Estimates for ideal, clean interfaces

estimated r²SCAN+rVV10 gives R-3m PdCoO2(0001) on R-3c InF3(10-14) (remark: this method failed a lab check: work of separation) an interfacial work of separation of 2.01 J/m^2.